LiCeS2 (Pnma), (101) surface by ML-rev-vdW-DF2 => ionization potential 3.50 eV